Machine-learning estimates, not calculations

{"formula": "CsCl-type ErMg(110)/hexagonal GaN(11-20)", "xc": "estimated r2SCAN+rVV10", "remark": "this method failed a lab check: work of separation", "interfacial work of separation [J m⁻²]": 2.76}
{"formula": "trigonal Ag2F(01-11)/triclinic Te3SeO8(001)", "xc": "estimated r2SCAN+rVV10", "remark": "this method failed a lab check: work of separation", "interfacial work of separation [J m⁻²]": 0.51}
{"formula": "cubic Mo3Ga(111)/orthorhombic MoGe2(001)", "xc": "estimated r2SCAN+rVV10", "interfacial work of separation [J m⁻²]": 4.31}
{"formula": "cubic Ir(110)/body-centered cubic V(110)", "xc": "estimated r2SCAN+rVV10", "interfacial work of separation [J m⁻²]": 6.66}
{"formula": "Fm-3m SrF2(111) on Fddd Sc2Te3(001)", "xc": "estimated r2SCAN+rVV10", "interfacial work of separation [J m⁻²]": 0.57}
{"formula": "Fm-3m Rh(110) on P43212 Y2Ge2O7(001)", "xc": "estimated r2SCAN+rVV10", "remark": "this method failed a lab check: work of separation", "interfacial work of separation [J m⁻²]": 1.29}
{"formula": "orthorhombic Cr3C2(001)/marcasite-type NiSb2(101)", "xc": "estimated r2SCAN+rVV10", "interfacial work of separation [J m⁻²]": 2.67}
{"formula": "face-centered cubic Pt(111)/cation-ordered rock-salt Li3NbO4(110)", "xc": "estimated r2SCAN+rVV10", "remark": "this method failed a lab check: work of separation", "interfacial work of separation [J m⁻²]": 0.98}